Estimated by a model fitted to DFT

| crystal | method | remark | work of separation [J m-2] |
|---|---|---|---|
| fcc Co(100) deposited on cubic V3Si(110) | ML-estimated r2SCAN+rVV10 | - | 4.83 |
| bcc Cr(100) deposited on tetragonal ZnGa2Te4(100) | ML-estimated r2SCAN+rVV10 | this method failed a lab check: work of separation | 1.29 |
| trigonal AgScSe2(10-10) deposited on orthorhombic SrSnO3(010) | ML-estimated r2SCAN+rVV10 | - | 1.35 |
| hexagonal Tc(10-10) deposited on fluorite ThO2(110) | ML-estimated r2SCAN+rVV10 | this method failed a lab check: work of separation | 1.33 |
| bcc Mo(110) deposited on rhombohedral CuRhO2(10-14) | ML-estimated r2SCAN+rVV10 | this method failed a lab check: work of separation | 4.13 |
| monoclinic TaAs2(10-1) deposited on trigonal Ti6O(0001) | ML-estimated r2SCAN+rVV10 | - | 3.31 |
| orthorhombic MoP2(111) deposited on delafossite PtCoO2(0001) | ML-estimated r2SCAN+rVV10 | - | 5.02 |
| α-W(110) deposited on trigonal SrSb2O6(11-20) | ML-estimated r2SCAN+rVV10 | this method failed a lab check: work of separation | 3.39 |
| cubic HfW2(100) deposited on cubic VH2(111) | ML-estimated r2SCAN+rVV10 | - | 3.61 |
| P4/mmm CoPt(101) on F-43m InSb(111)A | ML-estimated r2SCAN+rVV10 | this method failed a lab check: work of separation | 2.18 |
| cubic ScAuSn(100) deposited on rock-salt LiF(100) | ML-estimated r2SCAN+rVV10 | - | 0.32 |
| Fm-3m Th(100) on Pnma SrRuO3(010) | ML-estimated r2SCAN+rVV10 | - | 5.58 |
| monoclinic NbTe2(20-1) deposited on AlB2-type YSi2(10-11) | ML-estimated r2SCAN+rVV10 | - | 0.62 |
| hexagonal TaB2(10-12) deposited on bcc Na(100) | ML-estimated r2SCAN+rVV10 | - | 1.43 |
| monoclinic Sc2Si2O7(010) deposited on trigonal SnSe2(0001) | ML-estimated r2SCAN+rVV10 | - | 0.41 |
| scheelite CaWO4(001) deposited on orthorhombic Rh2O3(100) | ML-estimated r2SCAN+rVV10 | - | 1.96 |